Learned estimates of DFT results for possibly hypothetical materials (not first-principles results)

compound; space group; functional; remark; top zone-centre optical mode [cm-1]
monoclinic SrTiF6·2H2O; P21/c, No. 14; ML-r2SCAN meta-GGA; without LO-TO splitting; 3775